Values estimated by a neural network for known or invented materials:

Hg4La2Cu6O13 (Fmmm), neutral vacancy on the O sublattice, O-rich by ML-r²SCAN -> formation energy 1.51 eV
Ba2YTi3O9 (Cmmm), neutral vacancy on the Y sublattice, Y-rich by ML-r2SCAN+U -> formation energy 4.68 eV
Ti5AlSb2 (I4/mcm), neutral vacancy on the Sb sublattice, Sb-rich by ML-r2SCAN+rVV10 -> formation energy 4.14 eV
Lu2Co7 (R-3m), neutral vacancy on the Lu sublattice, Lu-rich by ML-r²SCAN -> formation energy 2.72 eV
CoMnO2 (I-42d), neutral vacancy on the Mn sublattice, Mn-rich by ML-r2SCAN+U -> formation energy 3.20 eV
Mn3Zn13Cu4Ni4 (P-3m1), neutral vacancy on the Ni sublattice, Ni-rich by ML-r²SCAN -> formation energy 0.83 eV
GdPt2Si2 (P4/nmm), neutral vacancy on the Gd sublattice, Gd-rich by ML-r²SCAN -> formation energy 4.35 eV
LiSrSb3O9 (P-4m2), neutral Li vacancy, Li-rich by ML-r²SCAN -> formation energy 5.94 eV
HfZr2Sn6N12 (Cmcm), neutral vacancy on the N sublattice, N-rich by ML-r²SCAN -> formation energy 1.27 eV
ordered MgTe0.5Se0.5 (Cm), neutral vacancy on the Se sublattice, Se-rich by ML-r2SCAN+rVV10 -> formation energy 4.46 eV
ZrW3N6 (P6322), neutral vacancy on the N sublattice, N-rich by ML-r²SCAN -> formation energy 2.12 eV
Ta2TiRh5B2 (P4/mbm), neutral vacancy on the Ti sublattice, Ti-rich by ML-r²SCAN -> formation energy 2.29 eV
Zr3Co2 (Immm), neutral vacancy on the Co sublattice, Co-rich by ML-r²SCAN -> formation energy 1.35 eV
SrTa2O6 (Pbcn), neutral vacancy on the O sublattice, O-rich by ML-r²SCAN -> formation energy 6.30 eV
Bi5S7 (C2/m), neutral S vacancy, S-rich by ML-r²SCAN -> formation energy 1.02 eV
Zr3MnRu4 (P4/mmm), neutral vacancy on the Zr sublattice, Zr-rich by ML-r²SCAN -> formation energy 4.27 eV
Sc18Ga3As2Se3N8 (P-6m2), neutral vacancy on the Ga sublattice, Ga-rich by ML-r²SCAN -> formation energy 2.14 eV
LaVO4 (I41/amd), neutral vacancy on the La sublattice, La-rich by ML-r²SCAN -> formation energy 15.47 eV
ScZn2Ge (P4/mmm), neutral vacancy on the Ge sublattice, Ge-rich by ML-r²SCAN -> formation energy 1.81 eV
Y2Si4Bi7 (P1), neutral vacancy on the Bi sublattice, Bi-rich by ML-r²SCAN -> formation energy 0.46 eV
Sn2Si (Pnma), neutral vacancy on the Si sublattice, Si-rich by ML-r²SCAN -> formation energy 1.64 eV
CrRh5Pt6 (Immm), neutral vacancy on the Rh sublattice, Rh-rich by ML-r²SCAN -> formation energy 1.20 eV
GaCu2AsSe4 (I-42m), neutral vacancy on the Se sublattice, Se-rich by ML-r2SCAN+rVV10 -> formation energy 1.73 eV
Sr6Fe23 (Fm-3m), neutral Sr vacancy, Sr-rich by ML-r²SCAN -> formation energy 1.35 eV